Q: What does ML-r²SCAN give for YCu2F6 (C2/m)?
A: The avg. Im ε_inter for λ from 800 to 2500 nm is 0.

Task: estimate the ML-r²SCAN result for K3NpF8 (I4/mmm, #139).
Answer: AU 0.5

Q: What does ML-r²SCAN give for SrY3Ti12V4In4 (F-43m, #216)?
A: The magnetic moment is 0.01 μB/atom.

Q: What does ML-r²SCAN give for Sc8CaN6 (R-3, #148)?
A: The magnetic moment is 0.00 μB/atom.